Estimated by a model fitted to DFT

cubic CaSe (100) on a cubic Ge (111) substrate
functional: ML-predicted r2SCAN+rVV10
work of separation per unit area: 0.68 J m⁻²

tetragonal TiSb₂ (101) on a D03 Fe₃Si (111) substrate
functional: ML-predicted r2SCAN+rVV10
work of separation per unit area: 3.14 J m⁻²

Im-3m Ra(100) on Pm-3m HfRu(110)
functional: ML-predicted r2SCAN+rVV10
work of separation per unit area: 1.51 J m⁻²

cubic VH₂ (111) on an A15 Nb₃Au (110) substrate
functional: ML-predicted r2SCAN+rVV10
work of separation per unit area: 3.73 J m⁻²

P63/mmc Hf(0001) on Fd-3m HfW2(110)
functional: ML-predicted r2SCAN+rVV10
work of separation per unit area: 4.71 J m⁻²

rhombohedral Bi (011̄5) on a hexagonal PtSb (101̄1) substrate
functional: ML-predicted r2SCAN+rVV10
work of separation per unit area: 1.25 J m⁻²

CsCl-type TbZn (110) on a cubic ScF₃ (110) substrate
functional: ML-predicted r2SCAN+rVV10
remark: this method failed a lab check: work of separation
work of separation per unit area: 0.9 J m⁻²

trigonal Pr₂O₂S (0001) on an orthorhombic InS (101) substrate
functional: ML-predicted r2SCAN+rVV10
work of separation per unit area: 0.7 J m⁻²